Machine-learning estimates, not calculations

| crystal | symmetry | system | functional | remark | result |
|---|---|---|---|---|---|
| α-Al2O3 | - | La_Al-F_i complex | ML-HSE06 | shallow levels aren't counted | transition level for +1/0 relative to the VBM 1.14 eV |
| diamond cubic Si | Fd-3m | Mn on the Si site paired with interstitial Cr | surrogate HSE06 | - | E_B (neutral) 1.35 eV |
| wurtzite ZnO | - | F_i-Li_i complex | ML-HSE06 | - | charge-neutral pair binding energy 2.77 eV |
| wurtzite GaN | P63mc | Mn replacing a Ga atom next to S at a N site | estimated HSE06 | - | pair binding energy at total charge 0 0.85 eV |
| HfO2 | Pca21 | 1NN complex of a vacancy left by a missing Hf atom with one Lu atom in place of a host Hf atom | ML-HSE06 | - | complex binding energy with E_F at the host's own trapped hole's level 0.69 eV |
| β-Si3N4 | - | Sn occupying one Si site and a vacant Si site side by side | surrogate HSE06 | shallow levels aren't counted | transition level above valence band (0/-1) 1.31 eV |
| Hf0.5Zr0.5O2 in hafnia's polar orthorhombic form, with Hf and Zr in alternate (001) planes | - | Ca at a site normally held by Zr next to Ag at a site normally held by Zr | ML-predicted HSE06 | shallow levels aren't counted | ε(-1/-2) − E_V 1.52 eV |
| crystalline InGaZnO4, with Ga and Zn ordered in rows | - | Ag_Ga-Al_Ga complex | ML-HSE06 | - | Fermi-level-dependent binding energy at mid-gap 0.11 eV |
| monoclinic ZrO2 | - | diffusing As interstitials in charge state +3 | surrogate r2SCAN | - | activation energy for migration 3.07 eV |
| 4H-SiC | - | Te at a site normally held by Si next to a single Cl atom replacing C | ML-HSE06 | shallow levels aren't counted | energy of the 0/-1 transition above the valence band top 2.97 eV |
| bixbyite In2O3 | Ia-3 | Ge_In-N_i complex | ML-estimated HSE06 | - | binding energy with pair and constituents neutral 1.25 eV |
| hexagonal BN | - | Ga at a B site paired with W replacing a B atom | surrogate HSE06 | shallow levels aren't counted | location of ε(+3/+2) above the valence band edge 0.81 eV |
| zinc-blende GaAs | F-43m | Ge on Ga's site next to interstitial Be | estimated HSE06 | shallow levels aren't counted | (+3/+1) level measured from the valence band maximum 0.53 eV |